Calculated results with some random noise added

Crystal  Symmetry  System  Method  Result
wurtzite gallium nitride  P6₃mc, No. 186  (Al_Ga–S_N) defect complex  approximate HSE06  binding energy for Al_Ga (q = 0) + S_N (q = +1) -> (Al_Ga–S_N) (q = +1) (energy released on pairing) -0.44 eV
o-hafnium oxide  Pca2₁, No. 29  (Y_Hf–Zr_Hf) defect complex  approximate HSE06  binding energy for Fermi level at the conduction band minimum (energy released on pairing) -0.18 eV